Machine-learning estimates, not calculations

ML-estimated HSE06 gives the Ti_Ga-C_i pair in β-Ga2O3 a stabilization energy of the pair in Ti_Ga(+1) + C_i(0) → Ti_Ga–C_i(+1) of 0.34 eV.